| Crystal | Space group | Functional | Remark | Highest Γ-point phonon frequency [cm-1] |
|---|---|---|---|---|
| CoBr2 | P-1 | ML-r2SCAN+U+rVV10 | without LO-TO splitting | 227 |
| Cr2ReO6 | P42/mnm | ML-r²SCAN | without LO-TO splitting | 804 |
| CdIn2SiP4 | I-42m | ML-r2SCANh | without LO-TO splitting | 459 |
| Ag2HoAlSe4 | C2/c | ML-r2SCAN+rVV10 | without LO-TO splitting | 362 |